Estimated by a model fitted to DFT

2H-MoS$_2$ [No. 194], Na atom occupying a Mo lattice site neighboring a Sb atom occupying a Mo lattice site | ML-estimated HSE | binding energy (positive if they attract) (Na_Mo(-1) + Sb_Mo(-1) → Na_Mo–Sb_Mo(-2)) 0.05 eV
AlN, Ag atom occupying an Al lattice site neighboring a Ge atom occupying an Al lattice site | ML-predicted HSE (remark: shallow levels aren't counted) | transition level below conduction band (-1/-3) 0.06 eV